A fitted model's guesses for known or invented materials (not first-principles results).

Within ML-HSE06, InNbWO6 (space group P4/mcc) is found to have an electronic dielectric constant of 5.15.
CsRbSrZnCl6 (space group P-1) was studied in ML-r²SCAN, where its electronic part of the relative permittivity at the r²SCAN level equals 2.53.